Output of a DFT surrogate for known or invented materials (not calculations):

We ran ML-r2SCAN on amorphous 32.5Al2O3·37.1GeO2·30.5HfO2 (remark: a learned potential made the glass) and found that its static dielectric constant is 10.7. We ran ML-r2SCAN on amorphous Ti50Pb29Nb21 oxide (remark: a learned potential made the glass) and found that its static dielectric constant is 28.1. When amorphous Ba40Ge22Zr22B16 oxide is calculated with ML-r2SCAN (remark: a learned potential made the glass), the static dielectric constant is 12.7. When amorphous Ge0.89Al0.11O1.367N0.385 is calculated with ML-r2SCAN (remark: a learned potential made the glass), the static dielectric constant is 7.9. When amorphous 46.5HfO2·21.3Al2O3·24.5SiO2·7.7Y2O3 is calculated with ML-r2SCAN (remark: a learned potential made the glass), the static dielectric constant is 12.2. When amorphous 35Sc2O3·31.7Lu2O3·23.3ZnO·10HfO2 is calculated with ML-r2SCAN (remark: a learned potential made the glass), the static dielectric constant is 17.5. We ran ML-r2SCAN on amorphous Ge96O4 (2.470 g/cm3) (remark: a learned potential made the glass) and found that its static dielectric constant is 22.9. We ran ML-r2SCAN on amorphous Zr32La31Fe20N17 oxide (remark: a learned potential made the glass) and found that its static dielectric constant is 20.7. We ran ML-r2SCAN on amorphous 69.8ZnO·26WO3·4.2In2O3 (remark: a learned potential made the glass) and found that its static dielectric constant is 13.5. We ran ML-r2SCAN on amorphous (TeO2)0.51(HfO2)0.49 (remark: a learned potential made the glass) and found that its static dielectric constant is 16.9. When amorphous (ZnO)0.561(In2O3)0.22(SnO2)0.22 is calculated with ML-r2SCAN (remark: a learned potential made the glass), the static dielectric constant is 15.0. We ran ML-r2SCAN on amorphous Zr57Al43 oxide (remark: a learned potential made the glass) and found that its static dielectric constant is 17.4. When amorphous B36Si34P30 oxide is calculated with ML-r2SCAN (remark: a learned potential made the glass), the static dielectric constant is 4.06. When amorphous Zr61Bi28Ta11 oxide is calculated with ML-r2SCAN (remark: a learned potential made the glass), the static dielectric constant is 25.0. We ran ML-r2SCAN on amorphous (TiO2)0.54(SiO2)0.27(ZrO2)0.19 (remark: a learned potential made the glass) and found that its static dielectric constant is 16.8. We ran ML-r2SCAN on amorphous Sb69Ta31 oxide (remark: a learned potential made the glass) and found that its static dielectric constant is 17.7. When amorphous Si52Te36Se12 is calculated with ML-r2SCAN (remark: a learned potential made the glass), the static dielectric constant is 11.0. We ran ML-r2SCAN on amorphous 82.8SnO2·14.9Al2O3·2.3GeO2 (remark: a learned potential made the glass) and found that its static dielectric constant is 13.3. We ran ML-r2SCAN on amorphous Sc54Au41Y5 oxynitride with 34% N (remark: a learned potential made the glass) and found that its static dielectric constant is 22.3. We ran ML-r2SCAN on amorphous La0.71Si0.16B0.13O0.632N0.632 (remark: a learned potential made the glass) and found that its static dielectric constant is 24.6. We ran ML-r2SCAN on amorphous Si8C61N7H24 (at.%, 2.228 g/cm3) (remark: a learned potential made the glass) and found that its static dielectric constant is 9.0. We ran ML-r2SCAN on amorphous 52TiO2·48ZnO (remark: a learned potential made the glass) and found that its static dielectric constant is 23.1. When amorphous 48.2Ta2O5·33.6Y2O3·18.2HfO2 is calculated with ML-r2SCAN (remark: a learned potential made the glass), the static dielectric constant is 19.2. We ran ML-r2SCAN on amorphous Hf74Co12La7Zr7 oxide (remark: a learned potential made the glass) and found that its static dielectric constant is 19.8.